Properties predicted by machine learning (not calculations).

Task: estimate the ML-HSEsol result for monoclinic Sr₂ZnO₂I₂ (C2/m).
Answer: low-frequency dielectric constant 10.2

Q: What does ML-HSE06 give for cubic PbBO₃ (Pm3̄m)?
A: The predicted band gap is 0.00 eV.

Task: estimate the ML-PBEsol result for rhombohedral Ti₉Al₆Ni₂IrC₃ (R3m).
Answer: intrinsic resistivity at 300 K 88 μΩ·cm

Task: estimate the ML-r²SCAN result for the largely disordered V₃Tl–a-ZrO₂ interface, with 4.5 interfacial O atoms per nm² (remark: a learned potential made the glass).
Answer: W_sep (unrelaxed) 2.87 J/m²

Q: What does ML-r²SCAN+rVV10 with HSE06 band edges give for Fd3̄m C(100) covered by I4/mmm In(110), lattice match 2 (remark: this method failed a lab check)?
A: The electron Schottky barrier is 4.34 eV.

Q: What does ML-r²SCAN give for BaSr4ScGa2 (P2/m)?
A: The plasma frequency is 1.62 eV.

Q: What does ML-r²SCAN+rVV10 give for triclinic Y₁₂Sn₅Se₂₈ (P1)?
A: The incompressibility is 53 GPa.

Q: What does ML-r²SCAN give for Ba2Y3ScAs8O28 (P-1)?
A: The low-frequency dielectric constant is 10.3.